Values estimated by a neural network for materials that may not exist (not simulated directly):

[ML-HSE06] CrRh3O6 (space group Pbca): ion-clamped dielectric constant = 7.87
[ML-r2SCAN+U and HSE06] H2K2Ni3O10P2 (space group C2/m): ion-clamped dielectric constant = 2.79
[ML-r2SCAN] Ba8Lu3Al12W2O36 (space group R3): ion-clamped dielectric constant = 3.61
[ML-HSE06] Co3Eu2Mn7O25Si2 (space group R3m): ion-clamped dielectric constant = 5.59
[ML-HSE06] BaGaOP (space group P6_3mc): ion-clamped dielectric constant = 6.28
[ML-HSE06] H10N6P2S (space group P2_1/c): ion-clamped dielectric constant = 2.83
[ML-r2SCAN] C3Ca3Te (space group Cmcm): clamped-ion permittivity ε_∞ computed with the r2SCAN functional = 6.40
[ML-HSE06] FeSc3O6 (space group C2/c): ion-clamped dielectric constant = 4.34
[ML-HSE06] ZrBr3 (space group P-421c): ion-clamped dielectric constant = 5.65
[ML-HSE06] FeKSSe (space group Cc): ion-clamped dielectric constant = 5.06
[ML-r2SCAN] RbNa3Ca4Cl12 (space group Im-3): clamped-ion permittivity ε_∞ computed with the r2SCAN functional = 2.53
[ML-HSE06] NiAl2SnO6 (space group R3): ion-clamped dielectric constant = 3.65